ML-r2SCAN predicts that amorphous Fe68B6Co13Al13 (remark: a learned potential made the glass; the modulus is about 15% above a fully relaxed glass's) has a Young's modulus of 147 GPa. ML-r2SCAN predicts that amorphous Si–Al–Ti–O (20.8 at.% Si, 12 at.% Al, 2.5 at.% Ti and 64.7 at.% O) (remark: a learned potential made the glass) has a formation energy of -2.98 eV/atom. ML-HSE06 gives AgPSe3 (No. 12) a predicted band gap of 1.31 eV. ML-r2SCAN gives a neutral Pd monovacancy in FePd6Au5 (No. 65) (Pd-rich limit) a defect formation energy of 1.05 eV. ML-G0W0 with spin-orbit coupling gives C7H13NO2 (No. 2) a predicted band gap of 8.33 eV. ML-DD-RSH-CAM with spin-orbit coupling predicts that KMnAl26W2O48 (Amm2) has a predicted band gap of 4.05 eV. ML-r2SCAN predicts that Li2KGdH6 (No. 225) has a shear modulus of 22.6 GPa. ML-r2SCAN+rVV10 gives Zr-terminated Zr2SnC (0001) with a Pd (111) overlayer (remark: this method failed a lab check) a work of separation of 5.37 J/m². ML-r2SCAN+rVV10 predicts that Ti-terminated Ti3SiC2 (0001) with an Ir (111) overlayer (remark: this method failed a lab check) has a work of separation of 6.27 J/m². ML-r2SCAN predicts that Ti14Nb7Te42Ir9O (No. 162) has a predicted band gap of 0.00 eV. ML-r2SCAN gives Ba2Ca2Sn3O10(001) surface (No. 115) a surface energy of 0.90 J/m². an ML model of a dielectric-dependent hybrid+SOC predicts that PbTi0.5Zr0.5O3/SrTi0.25Zr0.75O3, (001) orientation, at the in-plane lattice constant of LaScO3 (remark: this method failed a lab check) has an electron barrier from the first layer into the second of 0.41 eV.